Q: What does ML-DFT-r2SCAN give for rhombohedral La2P3Ga [R-3m, no. 166]?
A: The magnetization M is 0.00 μB/atom.